Estimates from a network trained on simulations for known or invented materials (not calculations)

Calculations on the cesium niobium sulfide CsNbS3 (Cmc21) with ML-HSE06 yield a predicted VBM–CBM gap of 1.32 eV.

With ML-r2SCAN, we obtain for the sodium barium iridium oxide NaBa2IrO6 (Fm-3m) an enthalpy of formation of -1.97 eV atom⁻¹.

Calculations on a-Se-S-Ge-Sb (23 at.% S, 20 at.% Ge and 15 at.% Sb, balance Se) with ML-HSE06 (remark: a learned potential made the glass) yield a predicted band gap excluding tail states of 2.44 eV.

With ML-r2SCAN+rVV10, we obtain for C22H38N2O6S2 (P-1) (remark: without LO-TO splitting) a highest phonon wavenumber at q = 0 (without LO–TO splitting) of 3236 1/cm.

Calculations on TlGeS (P21/c) with ML-r2SCAN+rVV10 yield a predicted VBM–CBM gap of 0.78 eV.

With ML-PBEsol, we obtain for the nickel iridium selenide NiIrSe4 (Imm2) a shear modulus G of 43.1 GPa.

With ML-r2SCAN+rVV10, we obtain for Os(0001) on ThO2(110) (fluorite structure) (remark: this method failed a lab check) an interfacial work of separation of 1.14 J/m^2.

Calculations on the thorium cobalt germanide ThCoGe (P-62m) with ML-r2SCAN yield a predicted VBM–CBM gap of 0.00 eV.